crystal	space group	functional	remark	result
BaMgAuGa$_{2}$(10$\bar{1}$0) surface	P6mm	ML-RPBE	-	E$_{ad}$ of H using RPBE -0.15 eV
amorphous Ca68La20Mg12	-	ML-r²SCAN	a learned potential made the glass	mass density 2.42 g/cm³
Sr$_{3}$Ta$_{2}$TiAs$_{2}$O$_{15}$(101) surface	I$\bar{4}$2m	ML-r²SCAN	-	surface formation energy 0.96 J m-2
CdGeTe2	R-3m	ML-r2SCAN+rVV10, quasi-harmonic to first order	-	α$_{V}$/3 at 300 K (r2SCAN) 23.2 10⁻⁶/K